Machine-learning estimates, not calculations

α-quartz SiO2, substitutional Y on the Si site next to Al substituting for Si by ML-estimated HSE06 -> binding energy of the complex formed via Al_Si(0) + Y_Si(0) → Al_Si–Y_Si(0) 1.17 eV
HfZrO4 [Pc], Na_i defect as a nearest neighbour of an interstitial Mn atom, an ordered alloy by surrogate HSE06 -> binding energy (positive if they attract) (Mn_i(+4) + Na_i(+1) → Mn_i–Na_i(+5)) -0.43 eV
wurtzite AlN, B_Al-C_i pair by surrogate HSE06 (remark: shallow levels aren't counted) -> E(+4/+2) − E_VBM 0.61 eV
wurtzite GaN, complex of Si at a site normally held by Ga and the Be_i defect at nearest-neighbour separation by estimated HSE06 -> binding energy for all-neutral constituents -0.2 eV
SiC [P63mc], Sn migration by the vacancy mechanism, 4H, on C's site, paired with a vacancy of C, charge 0 by estimated HSE06 -> migration energy 4.86 eV
rhombohedral LaAlO3, Ta_Al-F_i pair by ML-HSE06 -> reaction energy gain for Ta_Al(+2) + F_i(-1) → Ta_Al–F_i(+1) 0.7 eV
zinc-blende BAs, Zr substituting for B with one C atom in place of a host As atom as its nearest neighbour by ML-HSE06 -> binding energy (positive if they attract) (C_As(-1) + Zr_B(+1) → C_As–Zr_B(0)) 1.2 eV
diamond-cubic Ge, O_Ge-Sn_Ge complex by surrogate HSE06 (remark: shallow levels aren't counted) -> position of the +1/0 level above the VBM 0.28 eV
bulk 2H-WS2, Sn on W's site next to a vacancy of W by ML-estimated HSE06 -> binding energy of the -1 complex 0.96 eV
zircon, ZrSiO4, Ge_Zr substitutional defect as a nearest neighbour of the Cd-on-Si substitution by ML-estimated HSE06 -> complex binding energy, Cd_Si(-2) + Ge_Zr(0) → Cd_Si–Ge_Zr(-2) 0.61 eV
fluorite CaF2, +3 state of diffusing Au interstitials by surrogate HSE06 -> hopping barrier for long-range diffusion 2.24 eV
Si2N2O [Cmc21], V_N vacancy beside substitutional tantalum on the silicon sublattice by estimated HSE06 -> binding energy (positive if they attract) (Fermi level at the valence band's top) -0.72 eV
polar orthorhombic HfO2, As(O) diffusing via V(O), q = +3 by surrogate r2SCAN -> migration energy 1.88 eV
β-Ga2O3 [C2/m], Ti replacing a Ga atom beside Si in place of one O atom by ML-predicted HSE06 (remark: shallow levels aren't counted) -> ε(+5/+3) above the valence band maximum 1.8 eV
ZnS [F-43m], N migration by the vacancy mechanism, zinc-blende, on S's site, paired with a vacancy of S, charge -1 by surrogate HSE06 -> migration barrier 2.71 eV
α-Al2O3, Mo on Al's site next to Re on Al's site by estimated HSE06 -> binding energy of the neutral pair 0.89 eV
wurtzite BeO, N at a site normally held by O adjacent to Se substituting for O by surrogate HSE06 (remark: shallow levels aren't counted) -> -1/-3 charge-state transition energy above the VBM 9.53 eV
BN [F-43m], H_i interstitial beside Cd at a B site by ML-HSE06 -> binding energy (positive if they attract) (Fermi level at the conduction band's bottom) -0.16 eV
bixbyite In2O3, one N atom in an interstitial position as a nearest neighbour of Cl at an interstitial site by estimated HSE06 -> complex binding energy for total charge +2 0.09 eV
cassiterite (SnO2), Si at a Sn site beside substitutional S on the O sublattice by estimated HSE06 (remark: shallow levels aren't counted) -> E(+6/+4) − E_VBM 0.57 eV
zinc-blende InP, Mo(i) carrying total charge +1 by ML-estimated r2SCAN -> migration barrier 0.99 eV
rock-salt MgO, As_O-V_Mg pair by ML-estimated HSE06 -> binding energy (positive if they attract) (between neutral defects) 5.42 eV
diamond cubic Si [Fd-3m], Br on the Si sublattice directly beside Cl occupying one Si site by surrogate HSE06 (remark: shallow levels aren't counted) -> +3/+2 ionization level above the VBM 0.09 eV
zinc-blende SiGe, Ag_Si substitution next to a copper atom at an interstitial site, an ordered alloy by surrogate HSE06 (remark: shallow levels aren't counted) -> transition level above valence band (0/-1) 0.54 eV